Neural-network predictions for real and hypothetical materials (not first-principles results):

| Crystal | Space group | System | Method | VBM depth below vacuum [eV] |
|---|---|---|---|---|
| Rb3LaPu2S6(10-1) surface | C2/m, #12 | - | ML-r²SCAN+rVV10 | 3.40 |
| LiCa3RuIrO9(10-10) surface | P6_3mc, #186 | - | ML-r²SCAN | 4.75 |
| La2O(SeO3)2(100) surface | P4_2/ncm, #138 | - | ML-r²SCAN | 6.52 |
| H4Si3O4 | I-42d | (001) surface | ML-r²SCAN | 7.42 |
| Co3As2P4Se12S3(0001) surface | P3, #143 | - | ML-r²SCAN+rVV10 | 5.61 |
| NaGe2VO6(001) surface | P2_1, #4 | - | ML-r²SCAN | 3.67 |
| Ge2MoS7(011) surface | P2, #3 | - | ML-r²SCAN | 5.92 |
| SrPdF6(0001) surface | R-3m, #166 | - | ML-r²SCAN | 8.67 |